Estimated by a model fitted to DFT

| Crystal | Functional | Ideal work of separation (W$_{sep}$) [J/m2] |
|---|---|---|
| hexagonal CdS (10$\bar{1}$0) with a hexagonal InN (0001)A overlayer | ML-predicted r2SCAN+rVV10 | 0.99 |
| tetragonal TiH$_{2}$ (112) with an orthorhombic Ta$_{3}$S$_{2}$ (010) overlayer | ML-predicted r2SCAN+rVV10 | 1.35 |